These calculated values have been blurred a little, so none is exact

crystal; symmetry; case; theory; remark; result
sapphire (aluminum(III) oxide); -; complex formed by Cl replacing O and an Al vacancy; approximate HSE06; "Cl_O–v_Al(+2) can rearrange into a lower defect; Cl_O–v_Al can rearrange into a lower defect; the host may rearrange around v_Al(+1); v_Al can rearrange into a lower defect"; complex binding energy for Cl_O^+ + V_Al^+ -> (Cl_O–V_Al)^2+ (positive = bound) 2.9 eV
monoclinic zirconium(IV) oxide; P2_1/c; complex formed by Cl replacing O and Nb replacing Zr; approximate HSE06; -; complex binding energy for Cl_O^+ + Nb_Zr^0 -> (Cl_O–Nb_Zr)^+ (positive = bound) 0.85 eV
sinoite (disilicon dinitride oxide); -; complex formed by P replacing Si and P replacing Si; approximate HSE06; "some electrons of P_Si–P_Si(-4) may be the host's own; P_Si–P_Si(-4) may not be converged; some electrons of P_Si(-3) may be the host's own"; complex binding energy for P_Si^3- + P_Si^- -> (P_Si–P_Si)^4- (positive = bound) -0.28 eV
rhombohedral perovskite lanthanum aluminium oxide; -; complex formed by N replacing O and an Al vacancy; approximate HSE06; -; complex binding energy for N_O^- + V_Al^3- -> (N_O–V_Al)^4- (positive = bound) -0.76 eV